Rough figures, taken from calculations and perturbed at random

1. monoclinic HfO2, Sn_Hf-Ba_Hf: approximate HSE06 (remark: the host may rearrange around Ba_Hf–Sn_Hf(+1); a lower state of Ba_Hf–Sn_Hf(+1) may be missing; the host may rearrange around Ba_Hf(+1); a lower state of Ba_Hf(+1) may be missing) binding energy Eb (Fermi level at the host's own trapped hole's level, > 0 is attractive) 0.56 eV
2. α-quartz SiO2, Hf_Si-C_O: approximate HSE06 (remark: C_O–Hf_Si(+1) may not be converged; the host may rearrange around C_O–Hf_Si(+1)) binding energy Eb ((C_O–Hf_Si)^{•} from C_O^{•} + Hf_Si^{×}, > 0 is attractive) 0.93 eV
3. θ-Al2O3 [C2/m], migration of the Mn interstitial, q=0, unpaired electrons: 3: approximate HSE06 E_mig along [0 1 0] 0.63 eV
4. C [Fd-3m], Ag migration by the interstitial mechanism, diamond-cubic, charge 0, unpaired electrons: 3: approximate r2SCAN (remark: If the spin changes on the way, to 1 unpaired electrons, the barrier in r2SCAN could be as low as 4.51 eV; If the spin changes on the way, to 1 unpaired electrons, the barrier in HSE06 could be as low as 4.36 eV) 3D migration barrier 5.69 eV
5. diamond cubic Si [Fd-3m], Sb on Si's site next to a vacancy of Si: approximate HSE06 binding energy Eb ((Sb_Si–V_Si)^{×} from Sb_Si^{•} + V_Si′, > 0 is attractive) 1.5 eV
6. baddeleyite (ZrO2), V_O-Al_Zr: approximate HSE06 binding energy Eb ((Al_Zr–V_O)^{••} from Al_Zr^{×} + V_O^{••}, > 0 is attractive) 1.34 eV
7. rhombohedral LaAlO3 [R-3c], Hf on Al's site next to a vacancy of La: approximate HSE06 (remark: the host may rearrange around Hf_Al–v_La(0)) binding energy Eb (neutral pair from neutral constituents, > 0 is attractive) 5.58 eV
8. HfZrO4 [Pc], Sc_Hf-N_O, alloy with ordered site occupancy: approximate HSE06 binding energy Eb ((N_O–Sc_Hf)^{•} from N_O^{••} + Sc_Hf′, > 0 is attractive) 0.91 eV